compound	symmetry	theory	transverse sound speed [km/s]
Nd2CoPdO6	R-3	ML-r²SCAN+U	2.83